# Neural-network predictions for materials that may not exist (not calculations)

monoclinic BiYAs$_2$O$_8$ (space group Pm, no. 6) / ML-DFT (r2SCAN) / phonon free energy F$_{ph}$(100 K): 66.6 meV per atom
LaCo2AlO5 (space group P1) / ML-r2SCAN+U / phonon free energy F$_{ph}$(100 K): 61.5 meV per atom
Nb2WSeS5 (space group Cm) / ML-r2SCAN+rVV10 / phonon free energy F$_{ph}$(100 K): 43.7 meV per atom
orthorhombic intermetallic Ir$_3$Bi (space group Pnma, no. 62) / ML-DFT (r2SCAN) / phonon free energy F$_{ph}$(100 K): 13.6 meV per atom
orthorhombic Ca$_4$Te$_3$Se (space group Pmmm, no. 47) / ML-r2SCAN+rVV10 / phonon free energy F$_{ph}$(100 K): 18.1 meV per atom
hexagonal lithium calcium orthophosphate (space group P6$_1$, no. 169) / ML-DFT (r2SCAN) / phonon free energy F$_{ph}$(100 K): 86.2 meV per atom
triclinic potassium orthogermanate (space group P$\bar{1}$, no. 2) / ML-DFT (r2SCAN) / phonon free energy F$_{ph}$(100 K): 44.0 meV per atom
monoclinic zirconium manganese oxide (ZrMn$_3$O$_8$) (space group P2$_1$/m, no. 11) / ML-DFT (r2SCAN) / phonon free energy F$_{ph}$(100 K): 78.4 meV per atom
orthorhombic calcium selenite (space group Pnma, no. 62) / ML-r2SCAN+U / phonon free energy F$_{ph}$(100 K): 61.8 meV per atom
monoclinic Ba$_3$B$_2$Se$_6$ (space group C2/m, no. 12) / ML-r2SCAN+rVV10 / phonon free energy F$_{ph}$(100 K): 28.3 meV per atom
cubic sodium strontium chromium hydride (NaSrCrH$_6$) (space group F$\bar{4}$3m, no. 216) / ML-DFT (r2SCAN) / phonon free energy F$_{ph}$(100 K): 140.1 meV per atom
triclinic manganese thorium fluoride (MnThF$_6$) (space group P$\bar{1}$, no. 2) / ML-r2SCAN+U / phonon free energy F$_{ph}$(100 K): 40.8 meV per atom